amorphous In39Te30Mo17Al14 oxide by ML-r2SCAN meta-GGA (remark: a learned potential made the glass) → static dielectric constant 15.4
a-Si$_{0.94}$Mg$_{0.06}$O$_{0.399}$N$_{1.027}$ by ML-r2SCAN meta-GGA (remark: a learned potential made the glass) → static dielectric constant 7.7
a-(Y$_2$O$_3$)$_{0.429}$(CaO)$_{0.3}$(GeO$_2$)$_{0.271}$ by ML-r2SCAN meta-GGA (remark: a learned potential made the glass) → static dielectric constant 15.5
a-Zn$_{29}$B$_{26}$H$_{45}$ (density 2.069 g/cm³) by ML-r2SCAN meta-GGA (remark: a learned potential made the glass) → static dielectric constant 11.6
a-(Al$_2$O$_3$)$_{0.51}$(Nb$_2$O$_5$)$_{0.49}$ by ML-r2SCAN meta-GGA (remark: a learned potential made the glass) → static dielectric constant 14.5
amorphous Si58Al42 oxynitride with 48% N by ML-r2SCAN meta-GGA (remark: a learned potential made the glass) → static dielectric constant 7.9
a-(Ta$_2$O$_5$)$_{0.46}$(GeO$_2$)$_{0.54}$ by ML-r2SCAN meta-GGA (remark: a learned potential made the glass) → static dielectric constant 13.0
a-(K$_2$O)$_{0.786}$(SrO)$_{0.214}$ by ML-r2SCAN meta-GGA (remark: a learned potential made the glass) → static dielectric constant 11.1
a-AlN by ML-r2SCAN meta-GGA (remark: a learned potential made the glass) → static dielectric constant 10.6
amorphous H46Si18C28N8 at 2.406 g/cm³ by ML-r2SCAN meta-GGA (remark: a learned potential made the glass) → static dielectric constant 6.62
a-Zr$_{0.78}$Hf$_{0.22}$O$_{1.405}$N$_{0.396}$ by ML-r2SCAN meta-GGA (remark: a learned potential made the glass) → static dielectric constant 26.0
a-Al$_{11}$Sb$_{14}$Te$_{48}$Se$_{27}$ by ML-r2SCAN meta-GGA (remark: a learned potential made the glass) → static dielectric constant 28.1
a-Ge$_{26}$Si$_8$Te$_{62}$Se$_4$ by ML-r2SCAN meta-GGA (remark: a learned potential made the glass) → static dielectric constant 20.5
a-(ZrO$_2$)$_{0.611}$(La$_2$O$_3$)$_{0.257}$(Al$_2$O$_3$)$_{0.132}$ by ML-r2SCAN meta-GGA (remark: a learned potential made the glass) → static dielectric constant 21.8
a-(WO$_3$)$_{0.675}$(Nb$_2$O$_5$)$_{0.325}$ by ML-r2SCAN meta-GGA (remark: a learned potential made the glass) → static dielectric constant 15.1
a-(Ta$_2$O$_5$)$_{0.709}$(ZnO)$_{0.154}$(SiO$_2$)$_{0.137}$ by ML-r2SCAN meta-GGA (remark: a learned potential made the glass) → static dielectric constant 17.0
a-(ZnO)$_{0.81}$(In$_2$O$_3$)$_{0.107}$(Ta$_2$O$_5$)$_{0.083}$ by ML-r2SCAN meta-GGA (remark: a learned potential made the glass) → static dielectric constant 15.7
a-Ga$_{34}$Ge$_3$Se$_{59}$S$_4$ by ML-r2SCAN meta-GGA (remark: a learned potential made the glass) → static dielectric constant 11.2
amorphous Sb25As39Se27Te9 by ML-r2SCAN meta-GGA (remark: a learned potential made the glass) → static dielectric constant 24.7
a-(In$_2$O$_3$)$_{0.6}$(SiO$_2$)$_{0.4}$ by ML-r2SCAN meta-GGA (remark: a learned potential made the glass) → static dielectric constant 13.0
amorphous Si62Na17La12Ca9 oxide by ML-r2SCAN meta-GGA (remark: a learned potential made the glass) → static dielectric constant 7.6
a-Co$_{15}$N$_{33}$H$_{52}$ (density 1.297 g/cm³) by ML-r2SCAN meta-GGA (remark: a learned potential made the glass) → static dielectric constant 6.45
a-Al$_{0.84}$Hf$_{0.16}$O$_{1.333}$N$_{0.165}$ by ML-r2SCAN meta-GGA (remark: a learned potential made the glass) → static dielectric constant 10.6
a-As$_{11}$Te$_{35}$Se$_{54}$ by ML-r2SCAN meta-GGA (remark: a learned potential made the glass) → static dielectric constant 20.2